The following values are all machine-learning estimates of the named functional's results, rather than calculations or measurements. Some random noise has been added.

If you need the sequential binding energy (energy with which the preformed neutral cluster holds one further neutral interstitial) for the H interstitial trapped by a cluster of one Sn substituted next to a vacancy in Si (Fd-3m), ML-predicted HSE06 gives 2.20 eV.
Estimated binding energy (drop in energy from two distant neutral defects to one neutral pair) for the Cu-on-Y substitution and an interstitial C atom on neighbouring sites in bixbyite Y2O3 (ML-predicted HSE06): 3.8 eV.
At the ML-predicted HSE06 level, the defect-defect binding energy for one Hf atom in an interstitial position and an extra Zn atom between lattice sites on neighbouring sites in germanium (remark: all defects neutral) is about 1.1 eV.
The ML-predicted r2SCAN data give the interfacial work of separation (both surfaces relaxed, impurity retained by the one that binds it more strongly) for the V(110)/TeO2(101) (paratellurite structure) interface with 1/4 ML of H (remark: not checked against measurements) as about 4.1 J/m².
Density functional theory with ML-predicted HSE06 puts the defect-defect binding energy for one Sn atom in place of a host Mo atom and a single O atom replacing S in adjacent positions in the monolayer MoS2 lattice (remark: all defects neutral) at about 0.3 eV.
The ML-predicted HSE06 defect-pair binding energy (all species neutral, positive for attraction) for a single vanadium interstitial immediately neighbouring Be occupying one Ge site in SiGe, ordered as zinc blende (the real alloy is random) is 2.2 eV.
Result for C on the Si sublattice at the Hf5Si3/Si(111) interface (remark: an idealized interface), ML-predicted r2SCAN level, minimum segregation energy (interface minus semiconductor interior, at the most favourable site): about -1.4 eV.
ML-predicted r2SCAN segregation energy per dopant atom for the B_i defect at the boundary between Ge(110) and a film of C49-TiSi2 (remark: an idealized interface): -3.5 eV.
For the Sn-on-B substitution as a nearest neighbour of Ni substituting for B in zinc-blende BAs, the ML-predicted HSE06 binding energy (separated minus paired, all defects neutral) is about 0.54 eV.
The table lists the ML-predicted HSE06 cumulative binding energy for a dopant-vacancy complex of composition BiSi2V in germanium (remark: all defects neutral) as about 1.8 eV.
The ML-predicted r2SCAN+rVV10 value of the relaxed work of separation (cost per unit area of detaching the film, with the impurity on the more favourable face) for the Ag(001)/BeAl2O4(100) (olivine structure) stack with S at an areal density of 3.1 nm^-2 between the layers (remark: this method failed a lab check: a work of adhesion's change between two substrates) is about 1.35 J/m2.
System: one Cd atom in place of a host Al atom and the O interstitial in adjacent positions in the zinc-blende AlAs lattice; functional: ML-predicted HSE06; pair stabilization energy (energy saved by combining two neutral defects into a neutral complex): 0.6 eV.
Our ML-predicted HSE06 estimate of the defect-pair binding energy (all species neutral, positive for attraction) for substitutional Y on the Al site as a nearest neighbour of a vacancy on the O sublattice in α-Al2O3 is about 0.8 eV.
